Estimates, from a fitted model

Columns: ML-estimated bandgap [electronvolts]; ML-estimated Vickers hardness H_V [gigapascals]; ML-estimated melting temperature [kelvin]; ML-estimated Debye temperature [kelvins]; ML-estimated heat of formation [eV per atom]
Li0.37Ag0.63AlSe2 = 2.84 2.24 1211 232 -0.9
Sm4S4MoO4 = 1.27 5.5 1890 323 -2.8
LiK3TiS4 = 2.92 1.43 1077 237 -1.5
CaMnAl4O9 = 3.25 10.1 1939 646 -3.1
cubic Ga0.878Al0.122As0.1Sb0.9 (F-43m) = 0.83 4.43 980 276 -0.24
Cs3AgSb4Se8 = 1.34 0.77 864 142 -0.64
monoclinic NaSn2Pd3O6 (C2/c) = 1.34 7.0 1356 350 -1.3
In8STe14 = 0.97 1.28 903 158 -0.36
hexagonal Li0.68Na1.32O2 (P-62m) = 2.89 2.22 939 513 -1.4
Cs6Cl7 = 7.45 0.250 838 158 -2.3
KEuI3 = 2.69 0.53 874 123 -1.8
TiCu0.41Fe0.59O3 = 1.29 8.2 1543 540 -2.5
monoclinic Cd4SnSe6 (Cc) = 1.47 1.54 1161 176 -0.60
Ca0.02Mg1.98CO4 = 7.29 5.7 1583 672 -2.6
S(HO)2 = 5.86 1.16 292 270 -0.9
Pb0.9Eu0.1S = 0.86 0.91 1307 190 -0.69
Y2Fe4O9 = 1.95 11.4 1870 556 -2.5
Na0.6Cs0.4GdSe2 = 2.87 1.66 1635 209 -1.9
Zn2AlAgSe4 = 2.37 2.16 1377 242 -0.78
AsBSe3 = 1.87 1.35 648 173 -0.19
Be0.35Zn0.65O = 4.39 7.0 1927 554 -2.2
Mg3(B25N4)2 = 2.76 31.1 2259 1243 -0.42
Na2ZnGeSe4 = 2.38 1.52 1003 210 -0.9
TlLaO2 = 2.85 2.71 1519 222 -2.5
PrScTl2Te4 = 0.68 1.43 1403 162 -1.1
K1.2Rb0.8PtCl6 = 2.02 0.93 716 155 -1.4
orthorhombic Ag8Ge0.2Si0.8S6 (Pna21) = 1.55 1.12 1091 164 -0.25
K4MnS5O17 = 5.54 1.69 871 337 -1.9
PdSe0.04S1.96 = 0.78 3.22 1012 249 -0.27
Cd8B5Se15F = 2.15 2.16 1010 179 -0.51
Ga3GeAg3Se8 = 1.87 2.56 1044 200 -0.49
Sn0.63Ge0.37O = 1.30 3.51 1117 344 -1.5